# ML estimates for possibly hypothetical materials (not calculations)

We ran ML-r2SCAN meta-GGA on Pd5Cu2Au [I4/mmm] and found that its cohesive energy is 4.06 eV/atom.